ScNbO4 (P2_13) by ML-r2SCAN => mean linear CTE at 300 K 4.6 10⁻⁶/K
Rb2NaSb4IrO13 (P1), (001) face by ML-r2SCAN => E_surf 0.48 J m⁻²
Ba2ZnN2 (R-3m), (10-10) face by ML-r2SCAN => E_surf 0.51 J m⁻²
Co2GaGe2 (P-3m1) by ML-r2SCAN+rVV10 => formation energy -0.09 eV atom⁻¹
KCl(110)/Re(0001) interface by ML-r2SCAN+rVV10 with HSE06 band edges => n-type Schottky barrier 2.49 eV
Y0.96Si0.04O1.52 glass by ML-r2SCAN with HSE06's shift (remark: a learned potential made the glass; this method failed a lab check) => predicted optical band gap Eg from the Tauc plot 5.22 eV
C in Al at 650 K by ML-r2SCAN => ΔG_seg at grain boundaries -0.47 eV
Al0.44Mg0.37Ti0.13Si0.06O1.41 glass by ML-r2SCAN (remark: a learned potential made the glass) => formation energy -3.04 eV atom⁻¹
S-Ga glass (10 at.% Ga, balance S) by ML-r2SCAN+rVV10 (remark: a learned potential made the glass) => elastic modulus (E) 13.1 GPa
CaLa3Te4 (Pm-3m), neutral Te vacancy, Te-rich by ML-r2SCAN+rVV10 => defect formation enthalpy ΔHf 4.53 eV
FeCo(110) contact to ScAl3C3(0001) by ML-r2SCAN+rVV10 with HSE06 band edges (remark: this method failed a lab check) => n-type Schottky barrier 0.79 eV
Fe3O2S (P21) by ML-r2SCAN+rVV10 => predicted electronic band gap 0.22 eV